Estimates, from a fitted model

Columns: ML-estimated melting point T_m [K]; ML-estimated formation enthalpy [eV per atom]
K2Zn2O7 = 880 -1.12
CsSb2Br7 = 600 -0.95
GaFe2 = 1400 -0.13
thionyl fluoride = 160 -1.56
As2Se5 = 510 -0.08
ZnMn2Pt = 1600 -0.39
lutetium gallium garnet = 2100 -2.91
NbRh2 = 2000 -0.43
K3PrI6 = 850 -1.68
Rb2AgBr3 = 720 -1.53
SmNi2Pb20 = 640 -0.08
Na6Be3FeCl14 = 670 -1.84
TlCaH3 = 780 -0.29
MgNi = 1300 -0.15
HYF4 = 820 -3.56
K3LaBr6 = 900 -2.14
K2NaBr3 = 890 -1.98
EuCoGeS4 = 1300 -1.10
La26In9Ru8 = 1100 -0.48
Ta2Eu3 = 1300 0.08
Yb5Ir24 = 2300 -0.29
AgCd2AlTe4 = 1200 -0.45
Li2CdSnTe4 = 920 -0.61
ZnSiBP3 = 1600 -0.38
Sr3Sn5Ge5 = 880 -0.41
Sr5SnO7 = 2200 -2.88
Na7Au3O8 = 1000 -1.17
BaIn5 = 850 -0.34
SrHgPbS4 = 1000 -0.86
Li3ScCl6 = 800 -2.24
LaK3Cl6 = 940 -2.43
NdNO3 = 1200 -1.96